Surrogate-model predictions

Q: What does ML-estimated r2SCAN+rVV10 give for MgSiN2(100) covered by MoP2(010) (remark: this method failed a lab check: work of separation)?
A: The work of separation is 1.7 J/m^2.

Q: What does ML-estimated r2SCAN+rVV10 give for Fm-3m Ir(110) on Pnma BaCO3(001) (remark: this method failed a lab check: work of separation)?
A: The work of separation is 0.6 J/m^2.